# ML estimates for real and hypothetical materials (not first-principles results)

CoB2 (P6/mmm) was studied in ML-r²SCAN, quasi-harmonic to first order, where its average linear CTE at 300 K (r2SCAN) equals 8 ppm/°C. LaCu2 deposited on 6H-SiC(0001) was studied in ML-r2SCAN, where its interfacial energy σ equals 1.3 J/m². The (010) surface plane of Ga5 Pd3 Sc2 (Cmc2_1) was studied in ML-r2SCAN, where its vacuum work function equals 4.4 eV. The (0001) surface plane of carbon dioxide (CO2) (R-3m) was studied in ML-r²SCAN+rVV10, where its surface energy γ equals 0.1 J/m². Within ML-r2SCAN, Ag16 B15 Ga1 Se32 (I-4) is found to have an estimated bandgap energy of 1.9 eV. Within an ML model of a dielectric-dependent hybrid + SOC, the NaTa0.75Sb0.25O3–PbTiO3 heterointerface, (001) orientation, at the in-plane lattice constant of LaAlO3 (remark: this method failed a lab check) is found to have a conduction band step from the first layer to the second layer of -0.8 eV. Mo4 O13 Rb2 (P-1) was studied in ML-r2SCAN, where its conduction-band effective mass equals 14 m_e. Al1 Ge2 Sr6 (P-62m) was studied in ML-r2SCAN, where its estimated bandgap energy equals 0.0 eV.